Estimates, from a fitted model

For each compound: ML-estimated bandgap [electron volts]; ML-estimated mean atomic volume [Å³/atom]; ML-estimated linear thermal expansion coefficient [10⁻⁶ K⁻¹]; ML-estimated Debye temperature θ_D [kelvin]; ML-estimated thermal conductivity κ [W/(m K)]
Ba3F3BiO3 | 3.5 19.67 17 243 1.22
Ag2CuO2 | 1.0 13.79 7.1 196 2.20
Ga6Tl2Ca3B2S16 | 3.2 22.1 11 257 0.77
Cd0.01In0.99Se0.02As0.98 | 0.51 27.9 5.0 239 11.9
ZnP4 (zinc tetraphosphide) | 1.1 18.55 8 400 4.83
MgCs4As2S8 | 2.7 31.7 27 164 0.69
Ba3Be2P4H10O20 | 7.3 10.92 18 408 1.45
Tl2NiO4Se2 | 2.5 17.71 20 180 1.25
Ba2P1.97As0.03Te2O11 | 4.5 15.43 14 300 1.70
Lu0.81Tb0.19VO4 | 3.7 13.06 4.5 407 6.5
K2Ta14.55Nb0.45O32 | 0.37 12.57 8 389 2.46
Nb3CsO8 | 3.6 15.63 8.0 363 1.71
BaSrMg0.75Zn0.25WO6 [Fm-3m] | 3.6 12.98 11 401 2.25
IrAg2Cs4O6 | 0.78 22.2 23 167 0.94
Tb0.01Eu0.99V2BiO8 | 2.7 13.94 6.4 342 2.23
Ba3P3O5F11 | 8.9 14.17 21 312 1.57
Gd2OCl4 | 5.6 22.0 19 238 1.13
Ta2Se2PdS4 | 0.76 20.0 12 219 8.1
BaCrS4 | 1.4 24.9 13 222 1.49
AsS0.99Se0.01 [P2_1/c] | 2.3 25.1 33 169 1.66
NaH3Ge2O6 | 5.2 11.17 16 390 2.22
MgAu2O4 | 2.2 11.70 9 343 6.4
BeSiAs2 | 1.7 18.75 5.3 457 63
Ga3PrSe6 | 2.1 25.1 11 227 0.73